These calculated values have been blurred a little, so none is exact

According to approximate HSE06, the B vacancy in BN (F-43m) has a transition level above valence band (-1/-2) of 2.69 eV.

At the approximate HSE06 level, the nearest-neighbour configuration of the V_Zr defect and a vacancy on the O sublattice in monoclinic ZrO2 (remark: the host may rearrange around v_O–v_Zr(+2); a lower state of v_O–v_Zr(+2) may be missing; the host may rearrange around v_O–v_Zr(+1)) shows a transition level above valence band (+2/+1) of 0.69 eV.

At the approximate HSE06 level, the Mg_Si-F_i complex in 4H-SiC shows a transition level above valence band (+1/0) of 0.31 eV.

According to approximate HSE06, B replacing a Si atom paired with N on the O site in sinoite (Si2N2O) has a transition level above valence band (0/-1) of 1.51 eV.